Machine-learning estimates, not calculations

{"compound": "hexagonal Co(0001) on top of orthorhombic SiS₂(100)", "method": "ML-estimated r²SCAN+rVV10", "remark": "this method failed a lab check: work of separation", "work of separation per unit area [J/m²]": 1.3}
{"compound": "body-centered cubic Li(110) on top of orthorhombic SrN₆(011)", "method": "ML-estimated r²SCAN+rVV10", "remark": "this method failed a lab check: work of separation", "work of separation per unit area [J/m²]": 0.7}
{"compound": "Pm-3m CoAl(110) on Pa-3 SrN2O6(110)", "method": "ML-estimated r²SCAN+rVV10", "remark": "this method failed a lab check: work of separation", "work of separation per unit area [J/m²]": 0.9}
{"compound": "cubic TiC(100) on top of trigonal Se(101̄0)", "method": "ML-estimated r²SCAN+rVV10", "remark": "this method failed a lab check: work of separation", "work of separation per unit area [J/m²]": 0.9}
{"compound": "cubic Nb₃Sn(110) on top of hexagonal MoTe₂(0001)", "method": "ML-estimated r²SCAN+rVV10", "remark": "this method failed a lab check: work of separation", "work of separation per unit area [J/m²]": 1.4}
{"compound": "P-43m Cu3TaTe4(100) on P4mm BaTiO3(100)", "method": "ML-estimated r²SCAN+rVV10", "work of separation per unit area [J/m²]": 0.8}
{"compound": "TiSi₂(010) [Cmcm] on top of tetragonal TaP(001)", "method": "ML-estimated r²SCAN+rVV10", "work of separation per unit area [J/m²]": 4.5}
{"compound": "β-Co(100) on top of hexagonal MgB₂(101̄0)", "method": "ML-estimated r²SCAN+rVV10", "work of separation per unit area [J/m²]": 5.4}
{"compound": "CaCu5-type YCo₅(112̄1) on top of tetragonal MoSi₂(101)", "method": "ML-estimated r²SCAN+rVV10", "work of separation per unit area [J/m²]": 4}
{"compound": "tetragonal TiAl₃(112) on top of tetragonal ScPO₄(110)", "method": "ML-estimated r²SCAN+rVV10", "remark": "this method failed a lab check: work of separation", "work of separation per unit area [J/m²]": 0.8}
{"compound": "La(001) on Ga₂O₃(100) (β-gallia type)", "method": "ML-estimated r²SCAN+rVV10", "remark": "this method failed a lab check: a work of adhesion's change between two substrates", "interface separation energy [J/m²]": 1.6}
{"compound": "face-centered cubic Pb(100) on top of monoclinic Pd₇Se₂(101̄)", "method": "ML-estimated r²SCAN+rVV10", "work of separation per unit area [J/m²]": 2}
{"compound": "hexagonal Zr₅Ge₃(101̄0) on top of tetragonal CdSiAs₂(110)", "method": "ML-estimated r²SCAN+rVV10", "remark": "this method failed a lab check: work of separation", "work of separation per unit area [J/m²]": 2.4}
{"compound": "Pnma SnS(100) on F-43m AlSb(111)B", "method": "ML-estimated r²SCAN+rVV10", "work of separation per unit area [J/m²]": 0.6}
{"compound": "P63/mmc Ta2AlC(0001) on P3121 Se(10-10)", "method": "ML-estimated r²SCAN+rVV10", "remark": "this method failed a lab check: work of separation", "work of separation per unit area [J/m²]": 4.1}
{"compound": "Pnma ZrGe(001) on P-3m1 SrMg2Sb2(0001)", "method": "ML-estimated r²SCAN+rVV10", "remark": "this method failed a lab check: work of separation", "work of separation per unit area [J/m²]": 1.2}
{"compound": "Pm-3n Cr3Si(100) on P-6m2 NbN(10-12)", "method": "ML-estimated r²SCAN+rVV10", "work of separation per unit area [J/m²]": 4.1}
{"compound": "hexagonal Cd(0001) on top of orthorhombic HfSi(210)", "method": "ML-estimated r²SCAN+rVV10", "work of separation per unit area [J/m²]": 1.4}
{"compound": "Sc(0001) on fluorite-type BaF₂(111)", "method": "ML-estimated r²SCAN+rVV10", "remark": "this method failed a lab check: a work of adhesion's change between two substrates", "interface separation energy [J/m²]": 0.9}
{"compound": "cubic LaCd(100) on top of tetragonal V₃B₂(100)", "method": "ML-estimated r²SCAN+rVV10", "work of separation per unit area [J/m²]": 2.9}
{"compound": "Os(0001) on LaInO3(010) (orthorhombic perovskite structure)", "method": "ML-estimated r²SCAN+rVV10", "remark": "this method failed a lab check: a work of adhesion's change between two substrates", "interface separation energy [J/m²]": 2.4}
{"compound": "D0a Cu₃Al(100) on top of orthorhombic YGe(111)", "method": "ML-estimated r²SCAN+rVV10", "work of separation per unit area [J/m²]": 2.2}
{"compound": "trigonal AgScSe₂(101̄4) on top of cubic MnSe(100)", "method": "ML-estimated r²SCAN+rVV10", "work of separation per unit area [J/m²]": 0.8}
{"compound": "MgCu2-type ZrW₂(110) on top of rhombohedral KErTe₂(101̄4)", "method": "ML-estimated r²SCAN+rVV10", "remark": "this method failed a lab check: work of separation", "work of separation per unit area [J/m²]": 1.7}
{"compound": "Pm-3m ZrRu(110) on I4/mmm Ca4As2O(101)", "method": "ML-estimated r²SCAN+rVV10", "remark": "this method failed a lab check: work of separation", "work of separation per unit area [J/m²]": 1.7}
{"compound": "I-4 ZnIn2Te4(100) on F-43m NbFeSb(110)", "method": "ML-estimated r²SCAN+rVV10", "work of separation per unit area [J/m²]": 1.6}
{"compound": "L12 NbRh₃(110) on top of TaN(101̄0) [P6̄2m]", "method": "ML-estimated r²SCAN+rVV10", "work of separation per unit area [J/m²]": 4.9}
{"compound": "B2 YbIn(110) on top of monoclinic InGa₃N₄(010) [wurtzite (11-20)]", "method": "ML-estimated r²SCAN+rVV10", "remark": "this method failed a lab check: work of separation", "work of separation per unit area [J/m²]": 2}
{"compound": "orthorhombic FeP₂(010) on top of trigonal MgO₂H₂(0001)", "method": "ML-estimated r²SCAN+rVV10", "work of separation per unit area [J/m²]": 0.3}
{"compound": "orthorhombic PtGe(001) on top of rhombohedral Sr₂NI(112̄0)", "method": "ML-estimated r²SCAN+rVV10", "remark": "this method failed a lab check: work of separation", "work of separation per unit area [J/m²]": 1.4}
{"compound": "cubic Ge(100) on top of rhombohedral RbLuSe₂(112̄0)", "method": "ML-estimated r²SCAN+rVV10", "work of separation per unit area [J/m²]": 0.8}
{"compound": "cementite-type Cr₃C(010) on top of cubic LaRu₂(111)", "method": "ML-estimated r²SCAN+rVV10", "work of separation per unit area [J/m²]": 3.8}